{"compound": "1L SnSe supported on ZrN(100)", "method": "ML-r²SCAN+rVV10 with HSE06 band edges", "remark": "this method failed a lab check", "n-SBH [eV]": 0.18}
{"compound": "monolayer ZrS3 on Bi(01-12)", "method": "ML-r²SCAN+rVV10 with HSE06 band edges", "remark": "this method failed a lab check", "n-SBH [eV]": 0.11}
{"compound": "1L MoTe2 supported on Pt(100)", "method": "ML-r²SCAN+rVV10 with HSE06 band edges", "remark": "this method failed a lab check", "n-SBH [eV]": 0.82}
{"compound": "1L GaSe supported on Sn(101)", "method": "ML-r²SCAN+rVV10 with HSE06 band edges", "remark": "this method failed a lab check", "n-SBH [eV]": 0.83}